formula, method, remark, effective workfunction Φ_eff [eV]
"crystalline Nb3YN4 in contact with amorphous ZrO2, with 2 interfacial O atoms per nm²", ML-DFT (r2SCAN), a learned potential made the glass; this method failed a lab check, 3.97
largely disordered Hf3Ir in contact with amorphous ZrO2, ML-DFT (r2SCAN), a learned potential made the glass; this method failed a lab check, 3.61
Mg3Co in contact with amorphous HfO2, ML-DFT (r2SCAN), a learned potential made the glass; this method failed a lab check, 3.26
Sb3Al in contact with amorphous ZrO2, ML-DFT (r2SCAN), a learned potential made the glass; this method failed a lab check, 3.95
"crystalline TaOsN2 in contact with amorphous ZrO2, with 7 interfacial O atoms per nm²", ML-DFT (r2SCAN), a learned potential made the glass; this method failed a lab check, 5.08
Ca3Sc in contact with amorphous SiO2, ML-DFT (r2SCAN), a learned potential made the glass; this method failed a lab check, 3.01
Nb3La in contact with amorphous ZrO2, ML-DFT (r2SCAN), a learned potential made the glass; this method failed a lab check, 3.59
largely disordered La3Hf on amorphous ZrO2, ML-DFT (r2SCAN), a learned potential made the glass; this method failed a lab check, 3.51
"crystalline HfTiC2 in contact with amorphous ZrO2, with 7 interfacial O atoms per nm²", ML-DFT (r2SCAN), a learned potential made the glass; this method failed a lab check, 3.64
largely disordered Sc3W in contact with amorphous HfO2, ML-DFT (r2SCAN), a learned potential made the glass; this method failed a lab check, 3.43
AlY on amorphous SiO2, ML-DFT (r2SCAN), a learned potential made the glass; this method failed a lab check, 3.28
Mg3Pb in contact with amorphous HfO2, ML-DFT (r2SCAN), a learned potential made the glass; this method failed a lab check, 3.25
crystalline AlHf in contact with amorphous Al2O3, ML-DFT (r2SCAN), a learned potential made the glass; this method failed a lab check, 3.66
AuOs in contact with amorphous SiO2, ML-DFT (r2SCAN), a learned potential made the glass; this method failed a lab check, 4.58
"crystalline MoZrN2 in contact with amorphous HfSiO4, with 4.5 interfacial O atoms per nm²", ML-DFT (r2SCAN), a learned potential made the glass; this method failed a lab check, 4.98
Ba3La in contact with amorphous SiO2, ML-DFT (r2SCAN), a learned potential made the glass; this method failed a lab check, 2.85
largely disordered Pb3Ru on amorphous ZrO2, ML-DFT (r2SCAN), a learned potential made the glass; this method failed a lab check, 4.11
Ce in contact with amorphous SiO2, ML-DFT (r2SCAN), a learned potential made the glass; this method failed a lab check, 3.40
crystalline Ti3Zn in contact with amorphous HfSiO4, ML-DFT (r2SCAN), a learned potential made the glass; this method failed a lab check, 3.97
"Ti3Pd in contact with amorphous ZrO2, with 4.5 interfacial O atoms per nm²", ML-DFT (r2SCAN), a learned potential made the glass; this method failed a lab check, 3.67
AuBi in contact with amorphous ZrO2, ML-DFT (r2SCAN), a learned potential made the glass; this method failed a lab check, 4.32
Tc3Ti in contact with amorphous ZrO2, ML-DFT (r2SCAN), a learned potential made the glass; this method failed a lab check, 4.11
largely disordered Sc3Ni in contact with amorphous HfO2, ML-DFT (r2SCAN), a learned potential made the glass; this method failed a lab check, 3.41
Pb3Ti in contact with amorphous HfO2, ML-DFT (r2SCAN), a learned potential made the glass; this method failed a lab check, 3.83